intermetallic SrMgInFe₂ (Cm, monoclinic) by ML-r²SCAN -> lowest plasmon 11.4 eV
Zr₂₅Si₁₈As₂C₄ (P4/nmm, tetragonal) by ML-r²SCAN -> lowest plasmon 18.5 eV
intermetallic Ta₆MnSn (Pm-3, cubic) by ML-r²SCAN -> lowest plasmon 20.9 eV
intermetallic La₅Mg (Cmmm, orthorhombic) by ML-r²SCAN -> lowest plasmon 9.8 eV
TcRhB₃ (technetium rhodium boride) (Cmcm, orthorhombic) by ML-r²SCAN -> lowest plasmon 22.8 eV
intermetallic MgNiCuIn (F-43m, cubic) by ML-r²SCAN -> lowest plasmon 12.6 eV
intermetallic TaMgRuIr (F-43m, cubic) by ML-r²SCAN -> lowest plasmon 18.1 eV
intermetallic Nb₅Cu (P4/mmm, tetragonal) by ML-r²SCAN -> lowest plasmon 12.7 eV
intermetallic Hf₄Fe₆CuPd₂ (Cmcm, orthorhombic) by ML-r²SCAN -> lowest plasmon 15.4 eV
intermetallic AgInGa (Pmmm, orthorhombic) by ML-r²SCAN -> lowest plasmon 11.5 eV
MnCoGe₄ (manganese cobalt germanide) (I4/m, tetragonal) by ML-r²SCAN -> lowest plasmon 18.1 eV
intermetallic LaCa₂In (P4/mmm, tetragonal) by ML-r²SCAN -> lowest plasmon 10.4 eV
La₃Sc₁₅Co₂As₂N₁₅ (P-42m, tetragonal) by ML-r²SCAN -> lowest plasmon 13.0 eV
Hf₃Pt₂Si₃ (hafnium platinum silicide) (Cmcm, orthorhombic) by ML-r²SCAN -> lowest plasmon 19.4 eV
intermetallic Sr₂MgAu₄In₃ (P-4m2, tetragonal) by ML-r²SCAN -> lowest plasmon 9.6 eV
CrMnP (P3m1) by ML-r²SCAN -> lowest plasmon 20.4 eV
TiAl4GaAgSn (P-4m2) by ML-r²SCAN -> lowest plasmon 15.0 eV
intermetallic MnNi₄Sc₃ (Pmma, orthorhombic) by ML-r²SCAN -> lowest plasmon 13.2 eV
intermetallic Sr₂MgZn₄Mo₃ (P-4m2, tetragonal) by ML-r²SCAN -> lowest plasmon 12.8 eV
intermetallic Zr₂RhIn (Pnma, orthorhombic) by ML-r²SCAN -> lowest plasmon 14.2 eV
intermetallic LaIrAl₆ (P4/mmm, tetragonal) by ML-r²SCAN -> lowest plasmon 14.8 eV
Al₃GeS₂ (P3m1, trigonal) by ML-r²SCAN -> lowest plasmon 12.1 eV
MgHf3Zn2 (P4/mmm) by ML-r²SCAN -> lowest plasmon 15.1 eV
intermetallic Zr₂CrRh (P4/mmm, tetragonal) by ML-r²SCAN -> lowest plasmon 11.4 eV
intermetallic CrPd₅Zn₄ (P4/mmm, tetragonal) by ML-r²SCAN -> lowest plasmon 12.1 eV
intermetallic ZnPtGa (P6₃/mmc, hexagonal) by ML-r²SCAN -> lowest plasmon 15.4 eV
Fe₈GeS₇N₁₆ (Cmmm, orthorhombic) by ML-r²SCAN -> lowest plasmon 10.3 eV
intermetallic HfPdCuCo₂ (I-4m2, tetragonal) by ML-r²SCAN -> lowest plasmon 12.8 eV
La2ScZn3Ga4 (P-4m2) by ML-r²SCAN -> lowest plasmon 13.2 eV
Y₃RhO (yttrium rhodium oxide) (Cmcm, orthorhombic) by ML-r²SCAN -> lowest plasmon 11.4 eV
intermetallic Sr₆PdPt (Im-3m, cubic) by ML-r²SCAN -> lowest plasmon 4.6 eV
intermetallic Ca₂RuPtGa₄ (Amm2, orthorhombic) by ML-r²SCAN -> lowest plasmon 14.0 eV